Estimates, from a fitted model

Columns: ML-estimated Hill shear modulus [GPa]; ML-estimated energy of formation [eV/atom]; ML-estimated compression modulus [GPa]; ML-estimated melting point [K]; ML-estimated total thermal conductivity [W/(cm K)]
Ce<sub>2</sub>SeO<sub>2</sub>: 47 -3.43 93 2400 0.0355
Ag<sub>2</sub>AlN<sub>2</sub>: 53 -0.16 138 1300 0.071
Cr<sub>0.9975</sub>B<sub>0.0025</sub>: 120 0.05 155 2200 0.456
MoC: 240 -0.19 351 2900 1.30
TaCo: 90 -0.23 243 2000 0.210
CrMoO<sub>6</sub>: 16 -1.71 28.8 660 0.0363
CdFe<sub>2</sub>: 47 0.14 111 1300 0.248
Tb<sub>2</sub>Zn<sub>3</sub>Ge<sub>6</sub>: 45 -0.45 81 1100 0.123
SmP₂Au: 45 -0.88 100 1500 0.122
Ga<sub>4</sub>Ir<sub>3</sub>: 65 -0.46 196 1500 0.133
Ni<sub>4</sub>Sb<sub>2.9</sub>Sn<sub>9.1</sub>: 39 -0.22 85 900 0.323
Pd2SiN4: 49 -0.06 108 1300 0.250
NaSrAsS4: 13 -1.11 28.0 980 0.0129
BaNi<sub>2</sub>As<sub>1.83</sub>P<sub>0.17</sub>: 31 -0.73 67 1400 0.137
BaNb<sub>3</sub>Cd<sub>2</sub>: 33 0.04 70 1400 0.099
TlV: 45 0.17 90 1300 0.0495
Ni0.86W0.14: 100 -0.06 227 1600 0.247
Fe0.93Ni0.07: 71 0.00 150 1600 0.57
ZnIn<sub>2</sub>SnP<sub>4</sub>: 37 -0.33 69 1200 0.105
Cu<sub>1.7</sub>Sr<sub>0.3</sub>O: 22 -1.00 77 1400 0.0130
Mg<sub>2</sub>Si<sub>0.79</sub>Ge<sub>0.02</sub>Sn<sub>0.18</sub>Sb<sub>0.01</sub> (No. 225): 44 -0.24 52 1300 0.0367
ScTl<sub>3</sub>: 14 -0.24 55 1000 0.358
BaCsF3: 16 -3.64 36.6 1300 0.0155
CdInAgSe<sub>3</sub>: 14 -0.55 47.2 1200 0.0081
CaPtW: 55 -0.42 144 2000 0.193
MnCo<sub>21</sub>Mo<sub>18</sub>: 90 -0.05 247 1700 0.135
Fe(IrB)<sub>2</sub>: 90 -0.25 287 1600 0.103
Cu<sub>2</sub>Lu<sub>0.18</sub>Ge<sub>0.82</sub>S<sub>3</sub>: 30 -0.53 75 1200 0.0133
Co<sub>2</sub>EuO<sub>4</sub>: 60 -2.08 159 1800 0.051
TaHf<sub>2</sub>RuO<sub>8</sub>: 90 -3.00 207 2100 0.0298
Mo<sub>5</sub>Ga<sub>3</sub>: 100 -0.14 215 1900 0.145
Eu<sub>0.95</sub>K<sub>0.05</sub>Mn<sub>2</sub>As<sub>2</sub>: 33 -0.83 46.8 1600 0.0408